Machine-learning estimates for possibly hypothetical materials

amorphous Si₀.₇₃Ti₀.₁₈Sc₀.₀₉OxNy (N/(N+O) = 0.3) was studied in an ML model of a learned potential, where its density equals 2.83 g cm⁻³.
The Al–Ni antisite pair in monoclinic Ni₆Al₃Si (P2₁/m) (charge: 0) was studied in ML-r²SCAN, where its energy cost of swapping two nearby atoms equals 0.94 eV.
amorphous Co56Al44 oxynitride with 50% N was studied in ML-r2SCAN+rVV10 (remark: a learned potential made the glass), where its density equals 4.36 g cm⁻³.
Within ML-r2SCAN+rVV10 with HSE06 band edges, Ru(101̄0) on an AlInN₂(010) [wurtzite (10-10)] substrate (remark: this method failed a lab check) is found to have an n-SBH of 0.67 eV.
orthorhombic Rh₃AuSn₂ (Pmc2₁) was studied in ML-r²SCAN, where its Drude plasma frequency equals 3.06 eV.
Within ML-r2SCAN+rVV10, the (10-11) surface of Ca4ZnSe5 (R3m) is found to have a surface formation energy of 0.51 J m-2.
Within ML-r2SCAN+rVV10, TeO₃(011̄2) on top of CaIn₂P₂(0001), fit 2 (remark: this method failed a lab check) is found to have an interfacial work of separation of 3.39 J m-2.
TlAgCd2S4 (P2221) was studied in ML-HSE06, where its estimated electronic band gap equals 1.11 eV.